# Output of a DFT surrogate

When glassy 44.9Ta2O5–36.2TiO2–18.8ZrO2 (mol%) is calculated with ML-r2SCAN with HSE06's shift (remark: a learned potential made the glass; this method failed a lab check), the predicted Tauc optical gap is 4.4 eV.
When the (11-20) surface of NiZr4Te8 (P3m1) is calculated with ML-r2SCAN, the meta-GGA (r2SCAN) adsorption energy for *Cl is -1.8 eV.
When amorphous Ge17Ga10Se49S24 is calculated with an ML model of a learned potential, the dens. is 3.7 g/cm^3.
When Ba2PdF8 (C2/m) is calculated with ML-r2SCAN, the hole effective mass is 9 m0.
When the InxGa1−xAs (x = 0.9375)/In0.5Al0.5As0.25P0.75 heterojunction, strained to AlAs0.875P0.125 (001) is calculated with ML-HSE06 + spin-orbit coupling (remark: this method failed a lab check), the barrier height for holes going from In0.9375Ga0.0625As to In0.5Al0.5As0.25P0.75 is 0.9 eV.
We ran ML-r2SCAN on the neutral point defect Va(O) in monoclinic Li2MgNiO4 (P2/c, monoclinic) (in the oxygen-rich limit) and found that its energy of formation is 2.3 eV.
When tetragonal Mg2Ti2Ru (I4/mmm, tetragonal) is calculated with ML-r2SCAN, the ħω_p is 3.2 eV.
We ran ML-HSE06 on C11H14O3S2 (P21) and found that its predicted band gap is 4.5 eV.